Note: every value here is a machine-learned estimate of the named method's result; none was calculated or measured. Some random noise has been added.

Estimated binding energy for the 1NN complex of one C atom in place of a host Mo atom with the S_Mo substitutional defect in monolayer MoTe2 (remark: all defects neutral) (ML-HSE06): 0.4 eV.
For the 1NN complex of interstitial Co with the Ag-on-Ge substitution in SiGe, the ML-HSE06 complex binding energy (sum of the two neutral formation energies minus that of the neutral pair) is 1.4 eV.
For the binding energy for substitutional Y on the Zn site immediately neighbouring interstitial Ru in wurtzite ZnO (remark: all defects neutral), the ML-HSE06 value is 0.3 eV.
Evaluating the pair binding strength (energy by which the neutral pair lies below its separate neutral constituents) for SiGe with Cu substituting for Si sitting right next to one Ba atom in place of a host Si atom with ML-HSE06 gives 1.43 eV.
The short answer is that the ML-HSE06 overall binding energy for a cluster of four B substituted next to a vacancy in Si (remark: all defects neutral) is 3.15 eV.
Going by ML-HSE06, the pair binding energy (neutral charge states, negative if unbound) for In substituting for Mo with a vacancy on the Mo sublattice as its nearest neighbour in MoS2 (P63/mmc) should be 0.5 eV.
For Au(001)/rutile-type IrO2(101) with 4.1 atoms/nm² of Cr between film and substrate (remark: this method has passed no lab check, and failed one on pairs that react), we find the ML-r2SCAN+rVV10 relaxed work of adhesion to be 2.14 J/m².
The ML-r2SCAN number for the segregation energy (negative when the best interface site is more stable than a site inside the semiconductor) of interstitial vanadium placed at the TiAl2-on-Si(110) interface (remark: an idealized interface) is -2.1 eV.
System: germanium containing a substitutional Y atom and an extra O atom between lattice sites as nearest neighbours; functional: ML-HSE06; neutral-pair binding energy: about 1.52 eV.
In the case of a defect pair in cubic BN with the P_N substitutional defect next to interstitial Fe, the defect binding energy (pair and separate parts all uncharged, positive means bound) from ML-HSE06 is 1.21 eV.
What does ML-HSE06 give for the pair binding energy (energy of the isolated neutral defects minus that of the neutral pair) of an empty Si lattice site next to the Cu-on-Si substitution in HfSiO4 (I41/amd)? 1.8 eV.
In this work, the interface segregation energy for substitutional Zn at the interface of Mo3Ga on Si(111) (remark: an idealized interface) at the ML-r2SCAN level is -2.1 eV.
Next is interstitial Nb in the first coordination shell of Ag at a site normally held by Ge in quartz-type GeO2, where ML-HSE06 puts the pair dissociation energy (energy needed to split the neutral pair into isolated neutral defects) at about 9.42 eV.
Modelling substitutional In on the Si site and Cl occupying one Si site in adjacent positions in the silicon lattice with ML-HSE06, one finds that the binding energy (neutral pair relative to its separate neutral parts, positive if bound) is about 2.1 eV.
